Estimates, from a fitted model

For each compound: ML-estimated bulk modulus [GPa]; ML-estimated average atomic volume [Å³ per atom]; ML-estimated Debye temperature θ_D [K]
S0.624Te0.176Pd6.32W0.88 = 175 14.9 250
Mo3S = 224 15.0 350
VCoS4 = 60 16.9 380
Cd3O7Zr2 = 161 12.8 420
BrGaH6O4 = 24.3 11.2 310
BrNaO2 = 24.9 16.3 240
FeI3 = 12.8 36 120
GaHO8P4 (space group No. 216) = 28.2 14.0 320
GaPd2Sn = 125 16.4 210
Bi5O6 = 54 17.4 210
Ba0.25La0.75CuO2.833 = 146 12.3 440
LiZn0.48Ga0.52 = 46.9 14.9 350
Fe0.25PAu0.75O4 = 44.7 13.3 300
BaN = 32.2 25 190
CdFe2In9 (space group No. 191) = 63 22 210
WSiO4 = 170 10.7 540